Surrogate-model predictions

{"compound": "hexagonal LiPd(101̄0) on TiSi₂(001) (Cmcm)", "method": "ML-predicted r2SCAN+rVV10", "work of separation [J/m²]": 3.17}
{"compound": "R-3m LaSb5O12(10-14) on Fm-3m Rb2PbCl6(110)", "method": "ML-predicted r2SCAN+rVV10", "work of separation [J/m²]": 0.37}
{"compound": "tetragonal GeO₂(100) on cubic SrTiO₃(100)", "method": "ML-predicted r2SCAN+rVV10", "work of separation [J/m²]": 0.93}
{"compound": "hexagonal ZnO(112̄0) on tetragonal Ga₂AsP(112) [zincblende (110)]", "method": "ML-predicted r2SCAN+rVV10", "work of separation [J/m²]": 1}
{"compound": "film of Nb(110) on WO₂(100)", "method": "ML-predicted r2SCAN+rVV10", "remark": "this method has passed no lab check, and failed one on pairs that react", "work of separation [J/m²]": 3.01}
{"compound": "cubic ZrRu(111) on delafossite PtCoO₂(0001)", "method": "ML-predicted r2SCAN+rVV10", "work of separation [J/m²]": 5.54}
{"compound": "stannite Cu₂CdSnTe₄(001) on PuBr3-type DyCl₃(001)", "method": "ML-predicted r2SCAN+rVV10", "work of separation [J/m²]": 0.15}
{"compound": "cubic AuZn(100) on trigonal IrGe₄(101̄1)", "method": "ML-predicted r2SCAN+rVV10", "work of separation [J/m²]": 2.08}
{"compound": "hexagonal MgB₂(101̄1) on cubic RuAl(110)", "method": "ML-predicted r2SCAN+rVV10", "work of separation [J/m²]": 3.7}
{"compound": "tetragonal Sn(110) on trigonal SiTe₂(101̄0)", "method": "ML-predicted r2SCAN+rVV10", "work of separation [J/m²]": 0.64}
{"compound": "cubic Cu₃Au(110) on ferroelectric orthorhombic ZrO₂(210)", "method": "ML-predicted r2SCAN+rVV10", "remark": "this method failed a lab check: work of separation", "work of separation [J/m²]": 1.3}
{"compound": "orthorhombic Mo₂C(010) on tetragonal V₅Si₃(101)", "method": "ML-predicted r2SCAN+rVV10", "work of separation [J/m²]": 5.44}
{"compound": "rhombohedral HgIn(101̄4) on pyrochlore Bi₂Ru₂O₇(111)", "method": "ML-predicted r2SCAN+rVV10", "work of separation [J/m²]": 1.47}
{"compound": "rock-salt InTe(111) on hexagonal ZrB₂(101̄1)", "method": "ML-predicted r2SCAN+rVV10", "work of separation [J/m²]": 1.39}
{"compound": "CaCu5-type ThIr₅(0001) on cubic YB₁₂(111)", "method": "ML-predicted r2SCAN+rVV10", "work of separation [J/m²]": 6.64}
{"compound": "cubic ZrN(100) on cubic YP(100)", "method": "ML-predicted r2SCAN+rVV10", "work of separation [J/m²]": 1.2}